Q: What does ML-HSE06 + SOC give for a GaSb0.5As0.5/In0.3125Al0.6875Sb heterostructure, pseudomorphic on GaSb(001)?
A: The estimated band gap Eg of Al0.6875In0.3125Sb is 1.2 eV.

Task: estimate the ML-HSE06 + SOC result for a Cd0.625Zn0.375Se/In0.125Ga0.875As0.4375Sb0.5625 heterostructure, pseudomorphic on GaAs(001).
Answer: estimated band gap Eg of In0.125Ga0.875As0.4375Sb0.5625 0.63 eV